Approximate values from a learned model for materials that may not exist

ML-r2SCAN+rVV10 with HSE06 band edges run on single-layer SnSe on an Al (111) electrode (remark: this method failed a lab check) finished: n-type barrier height = 0.62 eV
ML-r2SCAN+rVV10 with HSE06 band edges run on single-layer MoS2 on a Co (10-10) electrode (remark: this method failed a lab check) finished: n-type barrier height = 0.68 eV
ML-r2SCAN+rVV10 with HSE06 band edges run on single-layer antimonene on a V (110) electrode (remark: this method failed a lab check) finished: n-type barrier height = 0.79 eV
ML-r2SCAN+rVV10 with HSE06 band edges run on single-layer HfS2 on a HfSiS electrode (remark: this method failed a lab check) finished: n-type barrier height = 0.25 eV